Task: estimate the ML-r²SCAN with HSE06 band edges result for substitutional Fe on the Al site (FeAl) in calcium monoaluminate [P2₁/m] (at the chemical potential limit most favorable to the defect) (remark: further charges may be stable).
Answer: formation energy with Fermi level in mid gap 0.49 eV

Q: What does ML-r²SCAN give for Y and Sn on each other's sites in YSn [Cmcm] (charge: 0)?
A: The energy to exchange two nearby atoms is 3.90 eV.

Q: What does ML-HSE give for a vacancy on the Ca sublattice (VCa) in CaNi(CO₃)₂ [R3̄] (remark: further charges may be stable)?
A: The transition level above valence band (0/-1) is 0.94 eV.

Q: What does ML-r²SCAN give for La₃PdSi₃ [Imm2]?
A: The plasma frequency is 1.96 eV.

Task: estimate the ML-r²SCAN on a learned potential's paths result for In migration by the interstitial mechanism in In [Fm-3m] (path: the easiest).
Answer: migration barrier 0.01 eV

Task: estimate the ML-r²SCAN result for the (210) surface of NbRhP [Pnma].
Answer: work function 4.43 eV

Task: estimate the ML-r²SCAN result for OS [P6₃/mmc].
Answer: predicted band gap 1.91 eV

Q: What does ML-r²SCAN give for Y₃ZrAl₃Tl₂Cu₆ [P2₁]?
A: The predicted band gap is 0.00 eV.

Task: estimate the ML-r²SCAN result for paired Ra-on-Hf and Hf-on-Ra antisites in Ra₂HfO₄ [I4/mmm] (charge: 0).
Answer: energy to exchange two nearby atoms 6.00 eV

Q: What does ML-r²SCAN give for SrMg2As2 [P-3m1]?
A: The electronic permittivity by r2SCAN is 7.46.

Q: What does ML-r²SCAN give for a (100) slab of RuInAl₂ [P4/mmm]?
A: The surface energy is 1.15 J/m2.

Q: What does ML-r²SCAN give for SrPdSb [P6̄m2]?
A: The predicted band gap is 0.00 eV.

Q: What does ML-HSE06 + SOC give for a MgTe/In₀.₇₅Al₀.₂₅Sb heterostructure on CdTe(001) (remark: this method failed a lab check)?
A: The electron barrier from the first layer into the second is -1.06 eV.

Task: estimate the ML-r²SCAN+rVV10 result for cubic Cs₂PtCl₆(110)/hexagonal Cd(0001) (remark: this method failed a lab check).
Answer: work of separation 0.45 J/m²

Task: estimate the ML-GGA-PBEsol result for LiMo₂O₆ [P4₂/mnm].
Answer: phonon-limited resistivity at 300 K 65 μΩ cm

Q: What does an ML model of a dielectric-dependent hybrid + SOC give for a KTaO₃/SrHfO₃ heterostructure on Ba₀.₅Pb₀.₅GeO₃(001) (remark: this method failed a lab check)?
A: The electron barrier from the first layer into the second is 2.39 eV.

Task: estimate the ML-r²SCAN with HSE06 band edges result for Be₄B in contact with GaAs(110) (remark: this method failed a lab check).
Answer: electron barrier 0.38 eV

Task: estimate the ML-r²SCAN result for Ag in dilute solid solution in body-centered cubic columbium.
Answer: heat of solution from its element 0.70 eV

Task: estimate the ML-r²SCAN+rVV10 result for Y₆MoPd₂Pb₁₈ [Fm3̄m].
Answer: shear modulus 19.2 GPa

Task: estimate the ML-r²SCAN result for In-doped Ir at 600 K.
Answer: free energy of segregation to grain boundaries -0.80 eV

Task: estimate the ML-HSE result for O vacancy in SrGa2O4 [Fd-3m] (remark: further charges may be stable).
Answer: transition level above valence band (+1/0) 3.26 eV

Task: estimate the ML-r²SCAN with HSE06 band edges result for Hf4CuSi4 on Si(110) (remark: this method failed a lab check).
Answer: electron barrier 0.36 eV

Task: estimate the ML-r²SCAN+rVV10 on a learned potential's paths result for diffusion of interstitial Al in LiMgAlP₂ [P2₁/c] (ion charge: 3, path: the easiest).
Answer: migration barrier 0.89 eV

Task: estimate the ML-HSE result for substitutional N on the O site (NO) in bismuth indate [Pna2₁] (remark: further charges may be stable).
Answer: transition level above valence band (0/-1) 1.09 eV